{"formula": "Hf3ZrN4", "sg": "#221", "xc": "ML-r²SCAN", "room-temperature resistivity [micro-ohm cm]": 14.6}
{"formula": "YNbCoB4", "sg": "Fddd", "xc": "ML-r²SCAN", "room-temperature resistivity [micro-ohm cm]": 37.8}
{"formula": "TaMoP2Pd2", "sg": "P4/mmm", "xc": "ML-PBEsol+SOC", "room-temperature resistivity [micro-ohm cm]": 38.4}
{"formula": "Ti3As2S", "sg": "#194", "xc": "ML-PBEsol+SOC", "room-temperature resistivity [micro-ohm cm]": 48}
{"formula": "BaCu2Ge", "sg": "#59", "xc": "ML-GGA-PBEsol", "room-temperature resistivity [micro-ohm cm]": 33.0}
{"formula": "Hf2V3Fe", "sg": "#166", "xc": "ML-r²SCAN", "room-temperature resistivity [micro-ohm cm]": 35.1}
{"formula": "CoMnGe", "sg": "#194", "xc": "ML-r²SCAN", "room-temperature resistivity [micro-ohm cm]": 28.1}
{"formula": "VTa2Si", "sg": "#225", "xc": "ML-GGA-PBEsol", "room-temperature resistivity [micro-ohm cm]": 59}
{"formula": "Ba4TiIn4Ni2Sn", "sg": "#25", "xc": "ML-r²SCAN", "room-temperature resistivity [micro-ohm cm]": 122}
{"formula": "La2Ta7Sb4IrRh6", "sg": "#62", "xc": "ML-r²SCAN", "room-temperature resistivity [micro-ohm cm]": 110}
{"formula": "Zr3PN", "sg": "Cmcm", "xc": "ML-r²SCAN", "room-temperature resistivity [micro-ohm cm]": 44.4}
{"formula": "Li2AgAu2", "sg": "#166", "xc": "ML-r²SCAN", "room-temperature resistivity [micro-ohm cm]": 8.1}
{"formula": "Y2Sc4Sn3Sb6Te3", "sg": "I-4", "xc": "ML-r²SCAN", "room-temperature resistivity [micro-ohm cm]": 43.5}
{"formula": "Fe7Al2", "sg": "#164", "xc": "ML-GGA-PBEsol", "room-temperature resistivity [micro-ohm cm]": 20.9}
{"formula": "SrAuO2", "sg": "#123", "xc": "ML-GGA-PBEsol", "room-temperature resistivity [micro-ohm cm]": 12.6}
{"formula": "KInSb3P", "sg": "#225", "xc": "ML-GGA-PBEsol", "room-temperature resistivity [micro-ohm cm]": 60}
{"formula": "Pr3TmTaCo6Si7", "sg": "#129", "xc": "ML-GGA-PBEsol", "room-temperature resistivity [micro-ohm cm]": 39.4}
{"formula": "BiTe", "sg": "Fm-3m", "xc": "ML-GGA-PBEsol", "room-temperature resistivity [micro-ohm cm]": 16.0}
{"formula": "ThTaMn2Nb2Ru2", "sg": "P4mm", "xc": "ML-r²SCAN", "room-temperature resistivity [micro-ohm cm]": 32.8}
{"formula": "Ba6Sn3RuRh2", "sg": "R3m", "xc": "ML-r²SCAN", "room-temperature resistivity [micro-ohm cm]": 131}
{"formula": "Ti6AuGa", "sg": "#200", "xc": "ML-GGA-PBEsol", "room-temperature resistivity [micro-ohm cm]": 66}
{"formula": "PtSi", "sg": "#63", "xc": "ML-r²SCAN", "room-temperature resistivity [micro-ohm cm]": 25.9}
{"formula": "Ti2Mg2Ag", "sg": "I4/mmm", "xc": "ML-r²SCAN", "room-temperature resistivity [micro-ohm cm]": 24.4}
{"formula": "LiErCu2", "sg": "#225", "xc": "ML-r²SCAN", "room-temperature resistivity [micro-ohm cm]": 15.9}